Approximate values: calculated results with some random noise added.

In approximate r2SCAN, the dopant segregation energy (interface minus Ge bulk) associated with C in place of Ge or Si at the interface of Si0.5Ge0.5 on Ge(001) (1.55×10¹⁴ per cm²) (remark: the alloy is an ordered stand-in) is about -0.27 eV.
Approximate HSE06 predicts the E_seg (relative to bulk GaAs) for the GaAs/Ge(110) interface containing Na interstitials (1.46×10¹⁴ cm⁻²) to be -0.11 eV.
Approximate HSE06 | F_i at the In0.5Ga0.5P/GaAs(001) heterointerface (1.56×10¹⁴ cm⁻²) | E_seg (relative to bulk In0.5Ga0.5P) | -0.2 eV
Within approximate HSE06, the dopant segregation energy (interface minus Ge bulk) for substitutional Te on the Ge site at the GaAs/Ge(001) interface (1.55×10¹⁴ cm⁻²) comes to -0.27 eV.
For Sn in place of Ge at the interface of GaAs on Ge(110) (0.73×10¹⁴ per cm²), the dopant segregation energy (interface minus Ge bulk) expected from approximate r2SCAN is -0.07 eV.
For the E_seg (relative to bulk GaSb) of B in place of Ga at the interface of InAs on GaSb(001) (0.66×10¹⁴ per cm²), approximate r2SCAN yields about 0.0 eV.
According to approximate HSE06, the dopant segregation energy (interface minus Si bulk) for Se in place of Ge or Si at the interface of Si0.75Ge0.25 on Si(001) (1.69×10¹⁴ per cm²) (remark: the alloy is an ordered stand-in) equals 0.0 eV.
The E_seg (relative to bulk In0.5Ga0.5As) for Ge substituting for Al, Ga or In at the In0.5Al0.5As/In0.5Ga0.5As(001) interface (1.44×10¹⁴ cm⁻²), according to approximate HSE06, is about 0.03 eV.
Next is P in place of N at the interface of AlN on GaN(0001) (2.85×10¹⁴ per cm²), where approximate r2SCAN puts the E_seg (relative to bulk GaN) at about 0.01 eV.
The approximate HSE06 result for the E_seg (relative to bulk Al0.25Ga0.75As) of Al0.25Ga0.75As on (001) GaAs with C substitution for As at the interface (1.56×10¹⁴ cm⁻²) is 0.03 eV.
Based on approximate r2SCAN, the E_seg (relative to bulk Si0.5Ge0.5) for As in place of Ge or Si at the interface of Si0.5Ge0.5 on Si(001) (0.84×10¹⁴ per cm²) (remark: the alloy is an ordered stand-in) is estimated at -0.1 eV.
For reference, the approximate r2SCAN E_seg (relative to bulk GaAs) for tin sitting on gallium or indium sites where the In0.5Ga0.5P layer meets the underlying GaAs(001) (1.56×10¹⁴ cm⁻²) is -0.1 eV.
